a CuPd(110) coating on PbWO4(001) was studied in ML-r2SCAN+rVV10 with HSE06 band edges, where its electron barrier equals 1.7 eV.